Machine-learning estimates, not calculations

Na(111) on top of FeRh(100); ML-predicted r²SCAN+rVV10; work of separation 1.8 J/m²
TiN(001)/Pd2Si(10−11) (Fe2P structure) interface; ML-predicted r²SCAN+rVV10 (remark: this method has passed no lab check, and failed one on pairs that react); work of separation 1.6 J/m²
Co2Al9(101) on top of CrSb(10-10); ML-predicted r²SCAN+rVV10; work of separation 1.8 J/m²
Pm-3m NiAl(111) on Fm-3m BaTe(100); ML-predicted r²SCAN+rVV10 (remark: this method failed a lab check: work of separation); work of separation 1.1 J/m²
I41/amd Mo2N(101) on F-43m AlSb(110); ML-predicted r²SCAN+rVV10 (remark: this method failed a lab check: work of separation); work of separation 3.2 J/m²
SrSn(010) on top of Ba2ZnBi2(010); ML-predicted r²SCAN+rVV10 (remark: this method failed a lab check: work of separation); work of separation 0.5 J/m²
Ir(001)/Si-terminated Mo3Si(110) (A15 structure) interface; ML-predicted r²SCAN+rVV10 (remark: this method has passed no lab check, and failed one on pairs that react); work of separation 5.1 J/m²
NdCd(111) on top of AgScSe2(10-12); ML-predicted r²SCAN+rVV10 (remark: this method failed a lab check: work of separation); work of separation 1.6 J/m²